Predictions of a model fitted to DFT for possibly hypothetical materials (not first-principles results):

- trigonal SiO2(01-11) deposited on cubic SrTe(100): ML-r2SCAN+rVV10 (remark: this method failed a lab check) ideal work of separation (W_sep) 1.16 J/m^2
- Cd2SeTe(110)/α-FeSi2 interface: ML-r2SCAN interfacial energy γ 1.80 J/m^2
- Lu2O3-Al2O3 glass (molar ratio 57:43): ML-r2SCAN with HSE06's shift (remark: a learned potential made the glass; this method failed a lab check) predicted E_Tauc 5.37 eV
- LiBC in R3m, rhombohedral, P_C defect: ML-HSE06 (remark: further charges may be stable) (+1/0) CTL above the VBM 1.68 eV
- Cs2HgTe2(101) slab in Ibam, orthorhombic, from the bulk band edges: ML-r2SCAN+rVV10 IP 4.10 eV
- Ga12Ge3Bi3Se28 in F-43m, cubic: ML-r2SCAN+rVV10 shear modulus μ 13.3 GPa
- hafnon (HfSiO4), Co_Hf defect: ML-r2SCAN with HSE06 band edges (remark: further charges may be stable) (0/-1) CTL above the VBM 1.37 eV
- ZrAuIn in F-43m, Ge on In's site, in the growth that favours it most: ML-r2SCAN with HSE06 band edges (remark: further charges may be stable) formation energy (E_F = E_g/2) 0.25 eV
- C10H14Cl2N8O3 in I-4m2, tetragonal: ML-r2SCAN electronic part of the relative permittivity at the r²SCAN level 2.67
- ScAsO3 in C2/c, (30-1) surface, from the bulk band edges: ML-r2SCAN IP 6.46 eV
- arsenene monolayer/Au(110) interface: ML-r2SCAN+rVV10 work per unit area to rigidly separate the interface 1.00 J/m^2
- CuHgOBr in Pmma, orthorhombic, H_i defect: an ML model of the study of a defect (r2SCAN, against HSE06's band edges) (remark: further charges may be stable) ΔE_f of the defect at midgap under optimal growth conditions for its formation 1.28 eV
- Al0.0625Ga0.9375As0.5Sb0.5/In0.0625Al0.3125Ga0.625As interface (substrate: GaAs(001)): ML-HSE06 + spin-orbit coupling (remark: this method failed a lab check) hole barrier from Al0.0625Ga0.9375As0.5Sb0.5 into In0.0625Al0.3125Ga0.625As 0.78 eV
- YPd3Cu2 in P63/mmc, hexagonal: ML-r2SCAN shear modulus μ 50 GPa
- CuSr2BiSe in P4/nmm, tetragonal, Va_Se (q = 0) defect, Se-rich: ML-r2SCAN formation energy E_f 4.97 eV
- Hf3Co(130) slab in Cmcm, orthorhombic: ML-r2SCAN surface energy σ 1.93 J/m^2
- MgZn2O3 in P21/c: ML-HSE06 predicted VBM–CBM gap 3.36 eV
- Ga7Si9Te21Se63 glass (at.%): ML-r2SCAN+D3 (remark: a learned potential made the glass) formation energy E_f -0.15 eV/atom
- InGaAs2 in R3m, Ga migration by the vacancy mechanism, charge: 3, path: the easiest: ML-HSE06 on a learned potential's paths diffusion barrier 1.72 eV
- La16Ni16Ag21Au3(11-1) slab in C2/m, monoclinic: ML-r2SCAN work function 3.18 eV
- Ca2La7Si15 in P6222, hexagonal: ML-r2SCAN direction-averaged coefficient of linear thermal expansion (CLTE) at 300 K 11.5 ppm/K
- Mn2CoAl in P4/mmm, tetragonal: ML-r2SCAN shear modulus μ 87 GPa
- YIr3Si(010) slab in Pc, monoclinic: an ML model of the study of adsorption in HSE06+D4 (starting from r2SCAN+rVV10's structures) S adsorption energy (HSE06+D4) -2.78 eV
- Ca2LuBiO6 in R-3, rhombohedral: ML-r2SCANh (remark: without LO-TO splitting) highest Γ-point phonon frequency 677 cm⁻¹
- non-crystalline Ni43Mo26Ga11B20 (at.%): ML-r2SCAN (remark: a learned potential made the glass) ΔE_f -0.08 eV/atom
- GaP in P63mc, hexagonal, Cu_i defect, in the growth that favours it most: ML-r2SCAN with HSE06 band edges (remark: further charges may be stable) formation energy (E_F = E_g/2) 1.73 eV
- Mg6Bi2AsN(111) slab in Fm-3m, cubic: ML-r2SCAN IP 4.71 eV
- Ge2SiO6 in Pnnm, orthorhombic: ML-HSE06 predicted VBM–CBM gap 4.84 eV
- SnRh6Si4 in P4/mmm, tetragonal: ML-r2SCAN shear modulus μ 83 GPa
- amorphous SiO2/HfO2 interface modified by an oxide layer of 50 at.% Nd and 50 at.% V on a cation basis: ML-r2SCAN (remark: a learned potential made the glass; this method failed a lab check; the HfO2 is largely crystalline) threshold-voltage change (ΔV_TH) -0.335 V
- Sn in I41/amd, tetragonal, In in dilute solid solution: ML-r2SCAN heat of solution with respect to the pure elemental solute 0.16 eV
- amorphous Mo74Lu11Al9Ta6 oxide: ML-r2SCAN+rVV10 (remark: a learned potential made the glass) tensile modulus 47.6 GPa